| formula | symmetry | functional | static dielectric constant |
|---|---|---|---|
| Au1 Ga1 Ge1 O4 | I-4 | ML-r²SCAN | 8.1 |